Estimated by a model fitted to DFT

2H-WSe2, first-neighbour pair formed by Cl on the Se sublattice and an extra F atom between lattice sites by surrogate HSE06 -> binding energy for all-neutral constituents 1.95 eV
monoclinic HfO2 [P21/c], Ca on Hf's site next to Ni on Hf's site by surrogate HSE06 -> pair binding energy (Ca_Hf(-2) + Ni_Hf(-2) → Ca_Hf–Ni_Hf(-4)) -0.56 eV
HfZrO4 [Pc], Ti_Zr-H_i complex, an ordered alloy by ML-predicted HSE06 (remark: shallow levels aren't counted) -> energy of the -2/-3 transition above the valence band top 5.18 eV
diamond, complex of bismuth on the carbon site and a chromium atom at an interstitial site by ML-predicted HSE06 -> binding energy (positive if they attract) (Fermi level at the valence band's top) -1.07 eV
monoclinic ZrO2, complex of Ga at a site normally held by Zr and the V_Zr defect at nearest-neighbour separation by ML-HSE06 (remark: shallow levels aren't counted) -> location of ε(0/-1) above the valence band edge 1.14 eV
cubic BN, lutetium in place of one boron atom next to substitutional oxygen on the nitrogen sublattice by ML-HSE06 -> energy released by the reaction Lu_B(0) + O_N(0) → Lu_B–O_N(0) 1.92 eV
zinc-blende CdTe, first-neighbour pair formed by the Ca-on-Cd substitution and a single W atom replacing Cd by surrogate HSE06 (remark: shallow levels aren't counted) -> (+1/0) level measured from the valence band maximum 1.01 eV
MgO [Fm-3m], nearest-neighbour pair of Zr on the Mg sublattice and the Sb-on-Mg substitution by ML-predicted HSE06 (remark: shallow levels aren't counted) -> location of ε(+4/+3) above the valence band edge 1.91 eV
rhombohedral LaAlO3, F_O-Sn_Al pair by ML-predicted HSE06 -> binding energy (positive if they attract) (between neutral defects) 0.63 eV
MoS2, interstitially diffusing H carrying total charge +1, bulk 2H by ML-r2SCAN -> migration barrier 0.55 eV
In0.5Ga0.5As, with In and Ga in alternate (001) planes (the real alloy is mostly random), Ca on Ga's site next to Nb on In's site by surrogate HSE06 (remark: shallow levels aren't counted) -> ε(+1/-1) above the valence band maximum 0.57 eV
litharge-type SnO, C_Sn-Sn_i pair by surrogate HSE06 -> association energy for C_Sn(0) + Sn_i(+2) → C_Sn–Sn_i(+2) 1.8 eV
InGaZnO4 [P2/m], Ge substituting for Ga immediately neighbouring the W_Zn substitutional defect, an ordered alloy by ML-HSE06 (remark: shallow levels aren't counted) -> ε(+5/+4) above the valence band maximum 1.31 eV
β-Ga2O3, Li_Ga-O_i pair by surrogate HSE06 -> binding energy (attraction positive) for Li_Ga(+1) + O_i(+1) → Li_Ga–O_i(+2) 1.68 eV
wurtzite GaN [P63mc], Sc on Ga's site next to interstitial Cu by ML-HSE06 -> defect-pair binding energy for Sc_Ga(0) + Cu_i(-1) → Sc_Ga–Cu_i(-1) 0.45 eV
alpha-Al2O3 [R-3c], first-neighbour pair formed by substitutional C on the O site and O at an interstitial site by ML-predicted HSE06 (remark: shallow levels aren't counted) -> E_C − ε(-2/-4) 2.52 eV
wurtzite BeO, P on the Be sublattice with substitutional Fe on the Be site as its nearest neighbour by surrogate HSE06 (remark: shallow levels aren't counted) -> ε(-3/-5) referenced to the valence band edge 8.98 eV
β-Si3N4 [P63/m], Sn_Si-Ti_Si pair by estimated HSE06 (remark: shallow levels aren't counted) -> transition level above valence band (0/-1) 3.57 eV
SiGe, ordered as zinc blende (the real alloy is random), Mg_Ge-P_Si pair by ML-predicted HSE06 -> binding energy of the pair in charge state -1 1.23 eV
HfSiO4, -1 state of mobile interstitial I, zircon-type by surrogate r2SCAN -> migration barrier 0.28 eV
germanium, Pt on the Ge site next to interstitial H by ML-estimated HSE06 -> binding energy for all-neutral constituents 1.52 eV
zinc-blende InP, F on P's site next to a vacancy of In by estimated HSE06 -> binding energy with the Fermi level at mid-gap 2.6 eV
hexagonal La2O3, Si on La's site next to W on La's site by surrogate HSE06 -> association energy for Si_La(+1) + W_La(-1) → Si_La–W_La(0) 0.64 eV
4H-SiC [P63mc], Cl_C-Sb_Si pair by ML-predicted HSE06 -> binding energy (positive if they attract) (Cl_C(+1) + Sb_Si(+1) → Cl_C–Sb_Si(+2)) 0.39 eV
silicon, Pd_Si-V_Si pair by surrogate HSE06 (remark: shallow levels aren't counted) -> transition level above valence band (-1/-2) 0.82 eV
wurtzite AlN, C on N's site next to Sn on Al's site by surrogate HSE06 -> energy released by the reaction C_N(-1) + Sn_Al(+1) → C_N–Sn_Al(0) 1.4 eV
bixbyite In2O3, interstitial H next to interstitial Ni by surrogate HSE06 -> binding energy for H_i(+1) + Ni_i(+1) → H_i–Ni_i(+2) -0.29 eV
low quartz (SiO2), interstitial Na atom and a vacant Si site on neighbouring sites by estimated HSE06 -> pair binding energy for a Fermi level at the conduction band's bottom 3.38 eV
rutile GeO2 [P42/mnm], nearest-neighbor pair of K at a Ge site and substitutional Ca on the Ge sublattice by ML-predicted HSE06 (remark: shallow levels aren't counted) -> depth of the -1/-3 level below the CBM 1.78 eV
orthorhombic Si2N2O, La on Si's site next to a vacancy of N by estimated HSE06 (remark: shallow levels aren't counted) -> thermodynamic +2/0 level above the valence band 1.32 eV
wurtzite ZnO, interstitial Ti atoms [+3] by ML-estimated r2SCAN -> long-range migration barrier 1.21 eV
zircon, ZrSiO4, Re on the Zr sublattice paired with Ta occupying one Si site at nearest-neighbour distance by ML-HSE06 -> binding energy of the complex formed via Re_Zr(+3) + Ta_Si(+1) → Re_Zr–Ta_Si(+4) -0.77 eV